Predictions of a model fitted to DFT for materials that may not exist (not calculations).

Q: What does ML-HSE06+SOC give for a CdS₀.₂₅Te₀.₇₅/Cd₀.₇₅Mg₀.₂₅Te heterostructure grown on CdTe(001) (remark: this method failed a lab check)?
A: The conduction band lineup (second layer measured from the first layer) is 0.49 eV.

Task: estimate the ML-HSE06+SOC result for an In₀.₀₆₂₅Al₀.₁₂₅Ga₀.₈₁₂₅As/gallium antimonide heterostructure grown on AlAs(001) (remark: this method failed a lab check).
Answer: valence band lineup (first layer measured from the second layer) -1.16 eV